Estimates, from a fitted model

# ML-estimated T_m [kelvins]; ML-estimated thermal conductivity [W/(cm K)]; ML-estimated volume per atom [Å³]; ML-estimated bulk modulus K [gigapascals]; ML-estimated Young's modulus [GPa]
Ta7S12 is 1700 0.063 18.17 86 126
SmHg is 1500 0.131 26.2 64 65
VIn<sub>2</sub> is 1200 0.0337 20.0 78 114
Bi<sub>5</sub>Se<sub>2</sub>Rh<sub>7</sub>S<sub>3</sub> is 1200 0.0382 19.94 97 97
Be<sub>2</sub>Bi is 1100 0.203 16.84 70 97
SmAgS2 is 1500 0.0094 22.3 65 68
DyRu2Ge2 is 2000 0.214 17.44 134 156
K3RhCl6 is 820 0.0092 27.7 17.7 21.6
K2La2Ge5Rh3Cu is 1400 0.109 22.2 56 78
VCl<sub>5</sub> is 320 0.0128 26.2 9.5 14.9
P2<sub>1</sub>/c PdCl<sub>4</sub> is 390 0.0302 24.3 15.4 20.2
Y<sub>8</sub>Se<sub>0.3</sub>S<sub>7.8</sub> is 2400 0.298 20.8 96 120
CdGa is 390 0.66 20.0 55 35.7
In3AuI12 is 500 0.00406 42.5 10.2 14.9
Lu<sub>2</sub>Se<sub>21</sub>Sn<sub>3</sub>Te<sub>6</sub> is 890 0.0062 27.5 30.6 38.7
I41/a ReHO4 is 510 0.0256 13.31 19.8 27.4